# Predictions of a model fitted to DFT for materials that may not exist (not simulated directly)

Ba6AsSe2I3 (space group Amm2) was studied in ML-r²SCAN+rVV10, where its Drude plasma energy ħΩ_p equals 2.81 eV. Within ML-DFT-r2SCAN, monoclinic ZrTi2Nb (space group P21/m, #11) is found to have a Drude plasma energy ħΩ_p of 2.91 eV. tetragonal Ti5RhZn4 (space group P4/mmm, #123) was studied in ML-DFT-r2SCAN, where its Drude plasma energy ħΩ_p equals 2.65 eV. Within ML-DFT-r2SCAN, orthorhombic Sr6Zn5 (space group Cmmm, #65) is found to have a Drude plasma energy ħΩ_p of 3.10 eV.